Predictions of a model fitted to DFT for possibly hypothetical materials:

[ML-PBEsol with spin–orbit coupling] HfLi [No. 70]: electron-phonon resistivity at 300 K = 64 μΩ cm
[ML-PBEsol with spin–orbit coupling] Ba15Ga15Ni2W5 [No. 1]: electron-phonon resistivity at 300 K = 232 μΩ cm
[ML-DFT (r2SCAN)] MnB2 [No. 198]: electron-phonon resistivity at 300 K = 59 μΩ cm
[ML-DFT (r2SCAN)] Fe7CoN2 [No. 225]: electron-phonon resistivity at 300 K = 53 μΩ cm
[ML-DFT (r2SCAN)] CaMgGa [No. 62]: electron-phonon resistivity at 300 K = 38.9 μΩ cm
[ML-PBEsol with spin–orbit coupling] HfZr16U3C16 [No. 2]: electron-phonon resistivity at 300 K = 67 μΩ cm
[ML-DFT (r2SCAN)] CaMgIn12P2Pt11 [Pmc21]: electron-phonon resistivity at 300 K = 26.1 μΩ cm
[ML-PBEsol with spin–orbit coupling] W2NiB2 [No. 71]: electron-phonon resistivity at 300 K = 24.6 μΩ cm
[ML-DFT (PBEsol)] KV [No. 2]: electron-phonon resistivity at 300 K = 42.8 μΩ cm
[ML-DFT (r2SCAN)] Nd5Ir3 [No. 164]: electron-phonon resistivity at 300 K = 87 μΩ cm
[ML-DFT (PBEsol)] Ca7TaSi2B4 [No. 186]: electron-phonon resistivity at 300 K = 61 μΩ cm
[ML-DFT (r2SCAN)] CaTaPd6Pt10 [No. 9]: electron-phonon resistivity at 300 K = 45.5 μΩ cm
[ML-DFT (PBEsol)] ZrNb6MoP8 [No. 139]: electron-phonon resistivity at 300 K = 32.7 μΩ cm
[ML-DFT (PBEsol)] Sr3Si5 [P-62m]: electron-phonon resistivity at 300 K = 81 μΩ cm
[ML-DFT (PBEsol)] Ca6As2N [No. 14]: electron-phonon resistivity at 300 K = 82 μΩ cm
[ML-DFT (r2SCAN)] HoRhNi5 [P4/mmm]: electron-phonon resistivity at 300 K = 16.5 μΩ cm
[ML-DFT (r2SCAN)] Zr2TaNbP2 [No. 60]: electron-phonon resistivity at 300 K = 48 μΩ cm
[ML-DFT (r2SCAN)] ScZrRuCu [No. 123]: electron-phonon resistivity at 300 K = 18.1 μΩ cm
[ML-DFT (r2SCAN)] VAu2 [No. 139]: electron-phonon resistivity at 300 K = 21.9 μΩ cm
[ML-DFT (r2SCAN)] Au6Zn2Ge [No. 12]: electron-phonon resistivity at 300 K = 16.7 μΩ cm
[ML-DFT (PBEsol)] TiSi [No. 62]: electron-phonon resistivity at 300 K = 19.6 μΩ cm
[ML-PBEsol with spin–orbit coupling] SrEuNi8As4 [No. 99]: electron-phonon resistivity at 300 K = 52 μΩ cm
[ML-DFT (r2SCAN)] PaNi2Ir3 [No. 191]: electron-phonon resistivity at 300 K = 31.8 μΩ cm
[ML-PBEsol with spin–orbit coupling] Ni2PtZn4 [I4/mmm]: electron-phonon resistivity at 300 K = 9.1 μΩ cm
[ML-PBEsol with spin–orbit coupling] LaPdGa [No. 19]: electron-phonon resistivity at 300 K = 113 μΩ cm
[ML-DFT (r2SCAN)] Hf2FeIn [No. 77]: electron-phonon resistivity at 300 K = 57 μΩ cm
[ML-DFT (r2SCAN)] PrCuGa [No. 189]: electron-phonon resistivity at 300 K = 72 μΩ cm
[ML-DFT (r2SCAN)] Hf4Zr8V3Bi6 [No. 164]: electron-phonon resistivity at 300 K = 131 μΩ cm
[ML-DFT (PBEsol)] PbReO4 [No. 63]: electron-phonon resistivity at 300 K = 29.4 μΩ cm
[ML-PBEsol with spin–orbit coupling] V4C3S [No. 160]: electron-phonon resistivity at 300 K = 44.4 μΩ cm
[ML-DFT (r2SCAN)] Ti4Mn3Au [No. 123]: electron-phonon resistivity at 300 K = 24.4 μΩ cm
[ML-DFT (r2SCAN)] Mg3Zn3Ni4Ge3As3Os2 [Ama2]: electron-phonon resistivity at 300 K = 58 μΩ cm